Machine-learning estimates for materials that may not exist:

Formula  Functional  Valence band discontinuity ΔEv (positive if higher in MgIn2S4) [eV]
MgIn2S4(100) [Fd-3m]/YN(100) [Fm-3m]  ML-r2SCAN+rVV10 with HSE06 band edges  -1.71